Neural-network predictions (not simulated directly)

Mo5Si3 on AlGaSb2(001) by ML-r2SCAN → specific interfacial energy 1.5 J m-2
bilayer of YI3 by ML-r2SCAN+rVV10 (remark: this method failed a lab check) → energy per unit area required to separate the layers 0.17 J m-2
a-La0.86Ta0.14O1.64 by ML-r2SCAN+rVV10 (remark: a learned potential made the glass) → formation energy E_f -3.6 eV atom⁻¹
a-AlScO3/InGaSb2 interface by ML-r2SCAN with hybrid band edges (remark: a learned potential made the glass; this method failed a lab check) → conduction-edge offset (AlScO3 minus InGaSb2) 3.1 eV
AlCdFeBi2O7 [R-3, #148], (11-20) facet, from the bulk band edges by ML-r2SCAN+U → E_vac − E_VBM 6.0 eV
Tc [P63/mmc], dilute Si solute by ML-r2SCAN → enthalpy of dissolution of the solute from its elemental form -0.8 eV
GaSi [P-1, #2] by ML-r2SCAN → G 48 GPa
RbPbB5O9 [P21/c, #14], B-site vacancy by ML-HSE06 (remark: further charges may be stable) → charge-state transition level (+1/0) referenced to the VBM 1.9 eV
Cu7Ca18O48 [P-42m, #111] by ML-r2SCAN+U → predicted band gap Eg 0.0 eV
Mg2PN3 [Cmc21, #36] by ML-r2SCAN → electron effective mass 0.5 mₑ
Ca2AsH [P6122, #178] by ML-r2SCAN → ion-clamped dielectric constant 7.1
a-Al0.46Ta0.33Zr0.21O1.935 by ML-r2SCAN+rVV10 (remark: a learned potential made the glass) → formation energy E_f -3.2 eV atom⁻¹
Rb2ZrCl6 [Fm-3m] by ML-HSE06 with spin-orbit coupling where it matters, averaged at 300 K → ⟨mh*⟩ (HSE06) 1.8 mₑ
LaCd(100) on La2TiO5(001) by ML-r2SCAN+rVV10 with HSE06 band edges (remark: this method failed a lab check) → φBn 0.5 eV
crystalline Ta3Pt in contact with a-HfO2 by ML-r2SCAN (remark: a learned potential made the glass; this method failed a lab check) → effective work function 3.9 eV
Ba2Ge [Pnma, #62], vanadium dopant on a Ge site by ML-r2SCAN with HSE06 band edges (remark: further charges may be stable) → charge-state transition level (0/-1) referenced to the VBM 0.4 eV